Machine-learning estimates, not calculations

We ran ML-r2SCAN+rVV10 on Cu(100) (Fm-3m) on BiCuS2(001) (Pnma) (remark: this method failed a lab check: work of separation) and found that its work of separation is 1.42 J m-2.